Predictions of a model fitted to DFT for possibly hypothetical materials (not first-principles results).

formula & space group & functional & surface formation energy [J m-2] \\
\hline
(010) ScNbO$_4$ surface & Pnna & ML-r2SCAN & 1.08 \\
(100) CuNiCa$_2$ surface & Amm2 & ML-r2SCAN & 0.65 \\